Machine-learning estimates, not calculations

surrogate HSE06 run on 4H-SiC, first-neighbour pair formed by Ru occupying one Si site and N substituting for Si (remark: shallow levels aren't counted) finished: transition level above valence band (+3/+2) = 0.45 eV
estimated HSE06 run on monoclinic HfO2, interstitial Fe next to interstitial O (remark: shallow levels aren't counted) finished: transition level above valence band (+2/+1) = 1.75 eV